Compound; Theory; Specific interfacial energy [J m-2]
PdSb on AlGaSb2(001); ML-r²SCAN; 0.48
TaB on BeTe(110); ML-r²SCAN; 2.17
GaN(0001) contacted by CoAl; ML-r²SCAN; 1.31
AlP(110) contacted by VPt2; ML-r²SCAN; 0.64
GaN(10-10) contacted by K; ML-r²SCAN; 1.45
BP(110) contacted by Fe2B; ML-r²SCAN; 3.08
K on O-terminated diamond(110); ML-r²SCAN; 0.47
YSb on SiGe(001); ML-r²SCAN; 0.83